Surrogate-model predictions

Calculations on a film of P4/mmm FePt(100) on P3̄m1 CaCd₂Sb₂(011̄1) with ML-estimated r2SCAN+rVV10 (remark: this method failed a lab check: work of separation) yield a work of separation of 2.34 J/m².
Calculations on Ir(111) on Mo2C(101) (ζ-Fe2N structure) with ML-estimated r2SCAN+rVV10 (remark: this method has passed no lab check, and failed one on pairs that react) yield a work of separation of 4.46 J/m².
Calculations on a film of Pm3̄m LiTl(100) on Fm3̄m BaF₂(110) with ML-estimated r2SCAN+rVV10 (remark: this method failed a lab check: work of separation) yield a work of separation of 0.77 J/m².
With ML-estimated r2SCAN+rVV10, we obtain for a film of Pm3̄m YPt₃(110) on P4mm PbTiO₃(100) (remark: this method failed a lab check: work of separation) a work of separation of 2.03 J/m².